Estimates for ideal, clean interfaces

film of Ti₃O(0001) on ZrH₂(101)
functional: estimated r²SCAN+rVV10
work of separation: 3.15 J m⁻²

I4/mcm TlInTe2(110) on Fd-3m Gd2Ti2O7(110)
functional: estimated r²SCAN+rVV10
work of separation: 0.36 J m⁻²

film of In(101) on Nb₄N₅(100)
functional: estimated r²SCAN+rVV10
work of separation: 1.36 J m⁻²

film of Cs(100) on PbS(100)
functional: estimated r²SCAN+rVV10
remark: this method failed a lab check: work of separation
work of separation: 0.42 J m⁻²

film of TaRu(110) on Nb₃B₄(001)
functional: estimated r²SCAN+rVV10
work of separation: 5.08 J m⁻²

film of CoPt(100) on Cd(101̄1)
functional: estimated r²SCAN+rVV10
work of separation: 2.89 J m⁻²

film of Zr₂Ni(110) on HfTe₂(0001)
functional: estimated r²SCAN+rVV10
work of separation: 1.72 J m⁻²

film of ScB₂(101̄1) on FePt(101)
functional: estimated r²SCAN+rVV10
work of separation: 3.86 J m⁻²

film of Ti₃AlC₂(0001) on Zn₂SnO₄(101) [spinel (111)]
functional: estimated r²SCAN+rVV10
remark: this method failed a lab check: work of separation
work of separation: 3.23 J m⁻²

film of Ni₃Sn₄(001) on ScNi₂(111)
functional: estimated r²SCAN+rVV10
work of separation: 3.02 J m⁻²

La(001)/M′-fergusonite-structured YTaO₄(010) stack
functional: estimated r²SCAN+rVV10
remark: this method failed a lab check: a work of adhesion's change between two substrates
work of separation: 1.2 J m⁻²

film of PdCoO₂(011̄2) on PdAs₂(110)
functional: estimated r²SCAN+rVV10
work of separation: 1.5 J m⁻²

P4/nmm BiOF(001) on I4/mmm Sr3Ti2O7(001)
functional: estimated r²SCAN+rVV10
work of separation: 1 J m⁻²

film of hexagonal La(0001) on PrMg(111)
functional: estimated r²SCAN+rVV10
work of separation: 1.71 J m⁻²

film of Mo(110) on HfTe₂(0001)
functional: estimated r²SCAN+rVV10
work of separation: 1.47 J m⁻²

film of trigonal GeO₂(101̄1) on BaTiF₆(011̄2)
functional: estimated r²SCAN+rVV10
work of separation: 1.23 J m⁻²

film of Re(0001) on MgTe₂(110)
functional: estimated r²SCAN+rVV10
remark: this method failed a lab check: work of separation
work of separation: 2.01 J m⁻²

film of Mo₂B(211) on Ba₃In₂O₆(001)
functional: estimated r²SCAN+rVV10
remark: this method failed a lab check: work of separation
work of separation: 1.66 J m⁻²

film of NaCl(110) on LiRhO₂(101̄4)
functional: estimated r²SCAN+rVV10
work of separation: 0.86 J m⁻²

film of Cu₃Au(110) on cubic ZrO₂(110)
functional: estimated r²SCAN+rVV10
remark: this method failed a lab check: work of separation
work of separation: 1.87 J m⁻²

film of Mo₅Si₃(101) on Pt₃Ge(101)
functional: estimated r²SCAN+rVV10
work of separation: 3.82 J m⁻²

film of Au(111) on KNO₃(112̄0)
functional: estimated r²SCAN+rVV10
remark: this method failed a lab check: work of separation
work of separation: 0.4 J m⁻²

film of TaBO₄(110) on LiTa₃O₈(010)
functional: estimated r²SCAN+rVV10
work of separation: 0.93 J m⁻²

film of Co₂Si(001) on VB₂(101̄2)
functional: estimated r²SCAN+rVV10
work of separation: 4.13 J m⁻²

Sr(111)/tugarinovite-structured WO₂(100) stack
functional: estimated r²SCAN+rVV10
remark: this method has passed no lab check, and failed one on pairs that react
work of separation: 1.74 J m⁻²

film of Sr₃GeO(100) on BaZnF₄(010)
functional: estimated r²SCAN+rVV10
work of separation: 0.76 J m⁻²

Cmcm YSi(010) on Fd-3m C(111)
functional: estimated r²SCAN+rVV10
remark: this method failed a lab check: work of separation
work of separation: 3.56 J m⁻²

film of Zr₃AlN(001) on Li(100)
functional: estimated r²SCAN+rVV10
work of separation: 1.76 J m⁻²

film of TaRu(101) on V₆Si₅(110)
functional: estimated r²SCAN+rVV10
work of separation: 4.46 J m⁻²

film of SrBr₂(001) on BaHfN₂(001)
functional: estimated r²SCAN+rVV10
work of separation: 0.31 J m⁻²

I-42d CdSnP2(100) on Pa-3 PtP2(100)
functional: estimated r²SCAN+rVV10
work of separation: 1.42 J m⁻²

film of Ta(100) on InGaSb₂(001) [zincblende (100)]
functional: estimated r²SCAN+rVV10
remark: this method failed a lab check: work of separation
work of separation: 2.76 J m⁻²